Surrogate-model predictions

[ML-predicted r2SCAN+rVV10] Ge4As2Te7(0001) with a Co2Si(001) overlayer (remark: this method failed a lab check: work of separation): interface separation energy = 1.6 J m⁻²
[ML-predicted r2SCAN+rVV10] AlN(11−20) (wurtzite type)/Ni(001) interface (remark: this method failed its lab check): work of interfacial separation per unit area = 2.48 J m⁻²
[ML-predicted r2SCAN+rVV10] HgIn(11-20) with a Nb5N6(0001) overlayer: interface separation energy = 1.88 J m⁻²
[ML-predicted r2SCAN+rVV10] P21/c MoO2(10-1) on Cmc21 BaZnF4(110) (remark: this method failed a lab check: work of separation): interface separation energy = 0.79 J m⁻²
[ML-predicted r2SCAN+rVV10] Mo(110) with a ScTe(10-13) overlayer: interface separation energy = 2.65 J m⁻²
[ML-predicted r2SCAN+rVV10] Ag2ZnSiS4(010) with a Li3N(11-20) overlayer: interface separation energy = 1.57 J m⁻²
[ML-predicted r2SCAN+rVV10] Pm-3m HfIr3(111) on R-3 MgPdF6(0001) (remark: this method failed a lab check: work of separation): interface separation energy = 3.76 J m⁻²
[ML-predicted r2SCAN+rVV10] MnAs(10-10) with a NbIr3(100) overlayer: interface separation energy = 3.34 J m⁻²
[ML-predicted r2SCAN+rVV10] Pb(100) with a Ni2B(101) overlayer: interface separation energy = 2.3 J m⁻²
[ML-predicted r2SCAN+rVV10] ZnCl2(010) with a CuInTe2(001) overlayer: interface separation energy = 0.77 J m⁻²
[ML-predicted r2SCAN+rVV10] Bi2GeO5(100) with a Rb2Se3(010) overlayer: interface separation energy = 0.63 J m⁻²
[ML-predicted r2SCAN+rVV10] hexagonal GaN(0001)B with a Nb4AlC3(0001) overlayer (remark: this method failed a lab check: work of separation): interface separation energy = 3.82 J m⁻²
[ML-predicted r2SCAN+rVV10] TmIn3(100) with a Ta2C(10-10) overlayer: interface separation energy = 3.65 J m⁻²
[ML-predicted r2SCAN+rVV10] rhombohedral CuAlO2(11-20) with a WSe2(0001) overlayer: interface separation energy = 0.44 J m⁻²
[ML-predicted r2SCAN+rVV10] Cmc21 Zn2PN3(100) on P3121 GaPO4(10-10): interface separation energy = 0.66 J m⁻²
[ML-predicted r2SCAN+rVV10] Bi2SiO5(100) with a ZrB12(100) overlayer (remark: this method failed a lab check: work of separation): interface separation energy = 2.86 J m⁻²
[ML-predicted r2SCAN+rVV10] MnAs(10-10) with a TaRu(101) overlayer: interface separation energy = 2.78 J m⁻²
[ML-predicted r2SCAN+rVV10] P-6m2 WN(0001) on R-3m B(11-20) (remark: this method failed a lab check: work of separation): interface separation energy = 4.35 J m⁻²
[ML-predicted r2SCAN+rVV10] MgPd(111) with a Ni2In3(10-10) overlayer: interface separation energy = 2.66 J m⁻²
[ML-predicted r2SCAN+rVV10] Li2S(111) with a NiB(111) overlayer (remark: this method failed a lab check: work of separation): interface separation energy = 0.58 J m⁻²
[ML-predicted r2SCAN+rVV10] NaHF2(11-20) with a cubic TaN(100) overlayer (remark: this method failed a lab check: work of separation): interface separation energy = 0.63 J m⁻²
[ML-predicted r2SCAN+rVV10] TiB2(10-11) with a ZrPtGe(100) overlayer: interface separation energy = 3.19 J m⁻²
[ML-predicted r2SCAN+rVV10] HfGeO4(001) (scheelite type)/Sc(0001) interface (remark: this method failed a lab check: a work of adhesion's change between two substrates): work of interfacial separation per unit area = 4 J m⁻²
[ML-predicted r2SCAN+rVV10] IrF3(10-14) with a NiAl(110) overlayer (remark: this method failed a lab check: work of separation): interface separation energy = 3.11 J m⁻²
[ML-predicted r2SCAN+rVV10] Pt(111) with a HfSi(001) overlayer: interface separation energy = 4.88 J m⁻²
[ML-predicted r2SCAN+rVV10] MgSe(100) with a MgIn2S4(100) overlayer: interface separation energy = 0.41 J m⁻²
[ML-predicted r2SCAN+rVV10] CaP(10-10) with a cubic GaN(110) overlayer: interface separation energy = 1.77 J m⁻²
[ML-predicted r2SCAN+rVV10] ThO2(110) (fluorite type)/Pd(001) interface (remark: this method failed a lab check: a work of adhesion's change between two substrates): work of interfacial separation per unit area = 1.47 J m⁻²
[ML-predicted r2SCAN+rVV10] CuAu(101) on HfSi(210) (FeB structure) (remark: this method has passed no lab check, and failed one on pairs that react): work of interfacial separation per unit area = 2.87 J m⁻²
[ML-predicted r2SCAN+rVV10] Si3N4(10−10) (α-silicon nitride structure)/Al(111) interface (remark: this method failed its lab check): work of interfacial separation per unit area = 2.56 J m⁻²
[ML-predicted r2SCAN+rVV10] AlAs(110) with a LiPb(11-20) overlayer (remark: this method failed a lab check: work of separation): interface separation energy = 0.66 J m⁻²
[ML-predicted r2SCAN+rVV10] Bi(01-12) with a ZrH2(112) overlayer: interface separation energy = 1.63 J m⁻²